Machine-learning estimates, not calculations

Zr(0001) on TaN(112̄0) (ε-TaN type) was studied in ML-predicted r2SCAN+rVV10 (remark: this method has passed no lab check, and failed one on pairs that react), where its work of separation equals 4.1 J/m².

Within ML-predicted r2SCAN+rVV10, P4̄m2 InGaP₂(001) [zincblende (100)] on P4/nmm BaHfN₂(001) is found to have a work of separation of 1.4 J/m².

Fm-3m PbSe(100) on Fm-3m RbF(100) was studied in ML-predicted r2SCAN+rVV10, where its work of separation equals 0.3 J/m².

P3̄m1 HfS₂(0001) on P6̄m2 GaSe(0001) was studied in ML-predicted r2SCAN+rVV10, where its work of separation equals 0.3 J/m².